Rough figures, taken from calculations and perturbed at random.

The approximate DFT-HSE06 value of the binding energy (positive if they attract) (between neutral defects) for Li on Be's site next to interstitial H in wurtzite BeO (P63mc) is about 6.5 eV.
As for Ge on (001)-oriented Si0.25Ge0.75 with B occupying Ge or Si lattice sites at the interface (1.59·10¹⁴ at./cm²) (remark: the alloy is an ordered stand-in), the energy relative to the main interface site (in place of Ge, in the second atomic layer of Ge) with approximate DFT-HSE06 comes out at 0.01 eV.
For fluorine at the oxygen position neighboring nitrogen on the oxygen site in sinoite (Si2N2O) (remark: F_O–N_O(-2) has rearranged away from the named sites), approximate DFT-HSE06 gives the metastable transition level below conduction band (-1/-2) as 2.59 eV.
Estimated lowest energy found relative to the nearest pair (charge +4, 4.28 Å apart) for tungsten at the hafnium position neighboring a vacancy on the oxygen sublattice in baddeleyite-type HfO2 (approximate DFT-r2SCAN): about -0.22 eV.
Modelling V(S)-mediated N(S) diffusion in bulk 2H-WS2 (1- charge state) with approximate DFT-HSE06, one finds that the top of the highest hop in which the guest moves is about 3.4 eV.
Entry for Ge on (001)-oriented Si0.25Ge0.75 with Sn occupying Ge or Si lattice sites at the interface (1.59·10¹⁴ at./cm²) (remark: the alloy is an ordered stand-in): approximate DFT-HSE06 shift of the band offsets (Ge less Si0.25Ge0.75) = 0.00 eV.
Applied to WSi2N4/GeSe bilayer, approximate r2SCAN+rVV10 with HSE06 band edges gives the electron barrier from the lower sheet into the upper as about 0.20 eV.
Going by approximate DFT-HSE06, the binding energy (positive if they attract) (between neutral defects) for tungsten at the hafnium position neighboring the hydrogen interstitial in monoclinic HfO2 should be about 2.23 eV.
What does approximate DFT-HSE06 give for the metastable transition level below conduction band (+1/0) of In on Cd's site next to In on Cd's site in zinc-blende CdTe (F-43m)? 0.29 eV.
In this work, the electron barrier from the lower sheet into the upper for WTeSe on HfS2 at the approximate r2SCAN+rVV10 with HSE06 band edges level is 0.96 eV.
The short answer is that the approximate DFT-HSE06 migration barrier (in all three dimensions) for Zn(i) diffusion in zinc-blende BN (neutral charge state) (remark: At the highest saddle the closed shell isn't the lowest electronic state) is 4.48 eV.
Approximate DFT-HSE06 transition level below conduction band (+2/+1) for titanium at the gallium position neighboring zinc at the gallium position in monoclinic Ga2O3: about 3.90 eV.
